Estimates, from a fitted model

Columns: ML-estimated volume per atom [Å³ per atom]; ML-estimated polycrystalline bulk modulus [GPa]; ML-estimated shear modulus [gigapascals]; ML-estimated formation enthalpy [eV atom⁻¹]; ML-estimated highest phonon frequency ω_max [cm^-1]
InSb0.84As0.16 is 33 49.3 23.1 -0.16 204
Na$_2$As$_3$Ir$_2$ is 19.8 60 26.9 -0.46 291
Ca$_2$SbFO$_4$ is 13.2 103 52 -2.89 785
FeNd4Sb2Te10 is 30 45.6 23.5 -1.02 183
Li$_4$ReAs$_4$C$_4$O$_4$ is 16.9 22.6 13.1 -0.70 1570
RbRe0.7Bi0.3F6 is 16.7 18.2 9.1 -2.51 713
Si2O3F2 is 14.0 28.8 24.8 -3.22 1250
FeAl5C2F10 is 11.6 82 49.5 -2.90 971
TiPb$_2$Te$_2$ClO$_7$F is 16.3 44.2 25.3 -1.76 823
TiAlSi$_2$Ni$_2$O$_9$F is 10.4 152 78 -2.76 1034
Sc$_2$Cr$_{0.99}$V$_{0.01}$Ge$_3$ is 17.1 107 63 -0.66 301
Sn$_{0.5}$N$_{0.5}$ is 15.4 91 64 0.06 547
KH4AgN5O7 is 11.8 19.7 8.2 -0.38 2618
DyAs$_{22}$ is 23 44.9 27.1 -0.11 271
Sc$_3$InO is 17.5 105 67 -1.61 454
Al$_3$Fe is 14.7 108 77 -0.28 429